Estimates, from a fitted model

# ML-estimated lattice part of the thermal conductivity [W/(m K)]; ML-estimated modulus of rigidity [GPa]; ML-estimated bulk modulus K [GPa]
Eu0.98K0.02Mn2As2: 4.45 34.3 47
Y3Sb0.8P0.2O7: 1.99 84 160
Mn3Ag2P2Cl6O15: 1.29 12.2 25
Pb2Se0.12S1.88: 1.44 29.1 53
ReGe0.13Sb2Se0.87: 1.28 33.5 73
YFe4As12: 3.37 87 120
NbCoIn (F-43m): 6.3 66 160
Pd3Se: 1.17 32.5 130
CuAg3Pd2: 3.44 41.9 140
Ni2HgSnTe4: 1.04 19.5 44
KSmTe2: 1.79 17.6 29
BaGdCu0.95Ni0.05Se3: 1.34 26.5 49
Mn35Sn15Rh50: 6.4 67 170
MgZr(NiSb)2: 3.48 55 100
Ca3BiP: 1.79 31.1 45
Zr0.98Ag0.02Se0.9: 4.63 55 110
Sm3TiO5: 4.30 64 130
RuSi2Te: 8.5 59 110
Zr2Te5As6: 1.74 23.4 34
RbLu7Se11: 2.65 24.1 49
CrGdSeO (P4/nmm, No. 129): 3.86 39.7 80
ZnNiGe: 2.98 48.3 120
HfGaTa2: 9.2 68 170
CaGeCu2O4 (I-42m): 1.85 28.0 90
TmSBi0.2Sb0.8: 2.23 33.5 71
NaAlS2: 2.67 15.2 34
AgSe (I4/mcm, No. 140): 0.58 11.6 40
Hg0.1Zn0.9Cu2GeTe4: 2.32 22.8 54
EuAuSb2: 1.23 24.1 50
CaPdSb: 2.01 31.6 73
CsSmBaSe3 (Cmcm, No. 63): 1.39 16.9 29
Ti0.04Bi2Cu0.01Se1.96O: 0.83 23.6 57